Estimates, from a fitted model

# ML-estimated formation enthalpy [eV/atom]; ML-estimated Debye temperature [K]; ML-estimated atomic volume [Å³]; ML-estimated melting point [kelvin]
Co1 Mo1: -0.03 419 12.99 1700
Cs3LiMo2O8: -2.25 205 20.5 1100
Br5 Cs1 Hg1 Na2: -1.46 114 33.7 650
Fe1 Lu2 Ni1: -0.26 245 18.56 1300
As6 O11 S2: -1.23 236 15.44 570
LuSi: -0.86 352 19.83 2100
Pnma EuInO3: -2.71 408 13.20 2100
B1 Ce3 H16 Li4: -0.55 476 9.67 950